Estimates for ideal, clean interfaces

Q: What does surrogate r2SCAN+rVV10 give for a Ce(001) coating on WSi2(101) (remark: this method has passed no lab check, and failed one on pairs that react)?
A: The W_sep is 3.32 J/m2.

Task: estimate the surrogate r2SCAN+rVV10 result for tetragonal Y2BiO2(103) covered by WC-type ZrTe(10-10).
Answer: W_sep 0.71 J/m2

Task: estimate the surrogate r2SCAN+rVV10 result for monoclinic ScNbO4(110) covered by hexagonal Mg(10-11) (remark: this method failed a lab check: work of separation).
Answer: W_sep 1.07 J/m2

Q: What does surrogate r2SCAN+rVV10 give for cubic ZrB12(100) covered by TiSi2(010) (Cmcm)?
A: The W_sep is 3.86 J/m2.

Q: What does surrogate r2SCAN+rVV10 give for cubic MgSe(100) covered by tetragonal Sr3Ti2O7(001)?
A: The W_sep is 1.22 J/m2.

Task: estimate the surrogate r2SCAN+rVV10 result for cubic TiN(100) covered by orthorhombic V2B3(111).
Answer: W_sep 2.51 J/m2

Q: What does surrogate r2SCAN+rVV10 give for cubic BP(110) covered by δ-ZnCl2(010)?
A: The W_sep is 0.56 J/m2.

Task: estimate the surrogate r2SCAN+rVV10 result for bcc Na(100) covered by tetragonal TiGa3(001).
Answer: W_sep 0.99 J/m2

Task: estimate the surrogate r2SCAN+rVV10 result for rhombohedral CaPtF6(01-12) covered by rhombohedral Al4C3(0001).
Answer: W_sep 1.22 J/m2

Task: estimate the surrogate r2SCAN+rVV10 result for P-421c Pd4S(100) on P-3m1 MgO2H2(0001) (remark: this method failed a lab check: work of separation).
Answer: W_sep 0.73 J/m2

Task: estimate the surrogate r2SCAN+rVV10 result for orthorhombic Bi2GeO5(100) covered by trigonal CaSb2O6(10-12).
Answer: W_sep 1.28 J/m2

Task: estimate the surrogate r2SCAN+rVV10 result for tetragonal BaTe3(100) covered by tetragonal WSi2(110) (remark: this method failed a lab check: work of separation).
Answer: W_sep 1.42 J/m2

Task: estimate the surrogate r2SCAN+rVV10 result for cubic ZnGa2O4(110) covered by rhombohedral RbSmS2(10-14).
Answer: W_sep 0.95 J/m2

Task: estimate the surrogate r2SCAN+rVV10 result for fcc Co(110) covered by monoclinic Ni5Ge3(100).
Answer: W_sep 3.93 J/m2

Q: What does surrogate r2SCAN+rVV10 give for trigonal La2O2S(01-11) covered by WC-type ZrTe(10-10) (remark: this method failed a lab check: work of separation)?
A: The W_sep is 0.45 J/m2.

Q: What does surrogate r2SCAN+rVV10 give for α-Pa(101) covered by cubic SrMg(111)?
A: The W_sep is 1.98 J/m2.

Q: What does surrogate r2SCAN+rVV10 give for Pm-3m MgAu(111) on Pm-3m Fe4N(111)?
A: The W_sep is 2.57 J/m2.

Task: estimate the surrogate r2SCAN+rVV10 result for orthorhombic CaCl2(110) covered by tetragonal ZrH2(101) (remark: this method failed a lab check: work of separation).
Answer: W_sep 0.36 J/m2

Q: What does surrogate r2SCAN+rVV10 give for cubic SrPd2(110) covered by orthorhombic ZrGe2(001)?
A: The W_sep is 2.52 J/m2.

Task: estimate the surrogate r2SCAN+rVV10 result for fcc Th(100) covered by bcc V(111).
Answer: W_sep 3.2 J/m2

Q: What does surrogate r2SCAN+rVV10 give for P6/mmm YCu5(11-21) on P42/mnm SnO2(100) (remark: this method failed a lab check: work of separation)?
A: The W_sep is 2.38 J/m2.

Task: estimate the surrogate r2SCAN+rVV10 result for P-3m1 ThCu2P2(0001) on R-3m KDyS2(0001).
Answer: W_sep 0.38 J/m2

Q: What does surrogate r2SCAN+rVV10 give for trigonal Ag2F(01-11) covered by monoclinic TiO(201)?
A: The W_sep is 2.8 J/m2.

Task: estimate the surrogate r2SCAN+rVV10 result for orthorhombic Ru5Si3(100) covered by hcp Os(0001).
Answer: W_sep 5.08 J/m2